Estimated by a model fitted to DFT

rhombohedral AgScO2(11-20) on top of tetragonal MgF2(100) / ML-predicted r2SCAN+rVV10 / work of separation 0.89 J/m²
MAX-phase V2GaC(0001) on top of kagome CoSn(20-21) / ML-predicted r2SCAN+rVV10 / work of separation 4.17 J/m²